Machine-learning estimates, not calculations

formula, system, functional, remark, result
baddeleyite-type hafnium(IV) oxide, As_Hf–S_O, estimated HSE06, -, binding energy for neutral pair from neutral constituents (positive = bound) 1.28 eV
4H-carborundum, H_i–K_i, ML-predicted HSE06, -, binding energy for neutral pair from neutral constituents (positive = bound) 2.83 eV
hexagonal gallium mononitride, Cd_Ga–La_Ga, ML-HSE06, shallow levels aren't counted, acceptor level (-1/0) above Ev 0.77 eV